According to ML-r2SCAN+rVV10 with HSE06 band edges, tetragonal tin(IV) fluoride (001)/hexagonal cadmium selenide (10-10) has a valence offset (film less substrate) of -5.16 eV.
According to ML-r2SCAN+rVV10 with HSE06 band edges, wolframite-type indium niobate (010)/tetragonal magnesium fluoride (101) has a valence offset (film less substrate) of 2.27 eV.
According to ML-r2SCAN+rVV10 with HSE06 band edges, F-43m CdS(100) on Pnma SrY2O4(100) has a valence offset (film less substrate) of 0.59 eV.
According to ML-r2SCAN+rVV10 with HSE06 band edges, cubic zinc sulfide (110)/rhombohedral lithium niobate (11-20) has a valence offset (film less substrate) of 2.47 eV.
At the ML-r2SCAN+rVV10 with HSE06 band edges level, B1 magnesium oxide (100)/cubic cobalt chromite (100) shows a valence offset (film less substrate) of -0.01 eV.
According to ML-r2SCAN+rVV10 with HSE06 band edges, P63mc BeO(10-10) on R-3m Bi2Se3(0001) has a valence offset (film less substrate) of -2.58 eV.
At the ML-r2SCAN+rVV10 with HSE06 band edges level, hexagonal YCuO2 (11-20)/tetragonal Ca4Sb2O (001) shows a valence offset (film less substrate) of -2.41 eV.
According to ML-r2SCAN+rVV10 with HSE06 band edges, I4/mmm Cs2HgO2(001) on F-43m SiGe(110) has a valence offset (film less substrate) of -0.38 eV.
According to ML-r2SCAN+rVV10 with HSE06 band edges, tetragonal neodymium oxytelluride (101)/trigonal CaMg2Sb2 (0001) (remark: 4f levels left out) has a valence offset (film less substrate) of -1.16 eV.
According to ML-r2SCAN+rVV10 with HSE06 band edges, silica (100) [I-42d]/tetragonal copper gallium sulfide (110) has a valence offset (film less substrate) of -3.60 eV.
At the ML-r2SCAN+rVV10 with HSE06 band edges level, orthorhombic InSbS3 (001)/trigonal tin disulfide (0001), fit 2 shows a valence offset (film less substrate) of 0.76 eV.
At the ML-r2SCAN+rVV10 with HSE06 band edges level, pyrochlore lanthanum stannate (100)/trigonal zirconium disulfide (0001) shows a valence offset (film less substrate) of -0.46 eV.
According to ML-r2SCAN+rVV10 with HSE06 band edges, α-SeO2 (100)/polar orthorhombic zirconia (100) has a valence offset (film less substrate) of -0.66 eV.
At the ML-r2SCAN+rVV10 with HSE06 band edges level, P3221 SiO2(01-11) on Pm-3m BaSnO3(110) shows a valence offset (film less substrate) of -1.01 eV.
According to ML-r2SCAN+rVV10 with HSE06 band edges, P21/c PrCuS2(001) on C2221 Y3TaO7(110) (remark: 4f levels left out) has a valence offset (film less substrate) of 2.56 eV.
According to ML-r2SCAN+rVV10 with HSE06 band edges, I-42d SiO2(101) on R-3c InF3(01-12) has a valence offset (film less substrate) of 1.59 eV.
According to ML-r2SCAN+rVV10 with HSE06 band edges, orthorhombic BaPdS2 (110)/tetragonal strontium orthotitanate (001) has a valence offset (film less substrate) of 1.27 eV.
According to ML-r2SCAN+rVV10 with HSE06 band edges, cubic gallium antimonide (110)/monoclinic ditellurium pentoxide (001) has a valence offset (film less substrate) of 2.95 eV.
At the ML-r2SCAN+rVV10 with HSE06 band edges level, Imma Ca3GeO(110) on Pnma SrZnO2(001) shows a valence offset (film less substrate) of 3.91 eV.
At the ML-r2SCAN+rVV10 with HSE06 band edges level, cubic cesium fluoride (110)/hexagonal molybdenum diselenide (0001) shows a valence offset (film less substrate) of -1.82 eV.
At the ML-r2SCAN+rVV10 with HSE06 band edges level, hexagonal boron nitride (0001)/cubic Cu3VS4 (110) shows a valence offset (film less substrate) of -2.18 eV.
At the ML-r2SCAN+rVV10 with HSE06 band edges level, t-HfO2 (100)/rhombohedral GST124 (0001) shows a valence offset (film less substrate) of -2.38 eV.
According to ML-r2SCAN+rVV10 with HSE06 band edges, high-temperature barium metasilicate (001)/chalcopyrite silver indium telluride (001) has a valence offset (film less substrate) of -2.09 eV.
According to ML-r2SCAN+rVV10 with HSE06 band edges, cubic zinc selenide (110)/orthorhombic gadolinium scandate (110) (remark: 4f levels left out) has a valence offset (film less substrate) of 1.78 eV.
According to ML-r2SCAN+rVV10 with HSE06 band edges, orthorhombic barium carbonate (001)/cubic SiC2N4 (111) has a valence offset (film less substrate) of -0.68 eV.
At the ML-r2SCAN+rVV10 with HSE06 band edges level, cubic antiperovskite Sr3BiN (110)/cubic strontium chloride (110) shows a valence offset (film less substrate) of 5.11 eV.
At the ML-r2SCAN+rVV10 with HSE06 band edges level, orthorhombic Y3TaO7 (010)/monoclinic titanium trisulfide (101) shows a valence offset (film less substrate) of -1.66 eV.
According to ML-r2SCAN+rVV10 with HSE06 band edges, hexagonal zinc oxide (10-10)/monoclinic vanadium pentoxide (001) has a valence offset (film less substrate) of 1.75 eV.
At the ML-r2SCAN+rVV10 with HSE06 band edges level, rhombohedral barium titanate (11-20)/cuprite cuprous oxide (111) shows a valence offset (film less substrate) of -2.47 eV.
According to ML-r2SCAN+rVV10 with HSE06 band edges, rhombohedral lanthanum aluminate (01-12)/cubic silver chloride (100) has a valence offset (film less substrate) of -0.43 eV.
According to ML-r2SCAN+rVV10 with HSE06 band edges, Pnma K2SO4(100) on F-43m CdTe(100), fit 3 has a valence offset (film less substrate) of -2.71 eV.
At the ML-r2SCAN+rVV10 with HSE06 band edges level, trigonal AgScSe2 (0001)/trigonal SrMg2As2 (0001), fit 2 shows a valence offset (film less substrate) of -0.13 eV.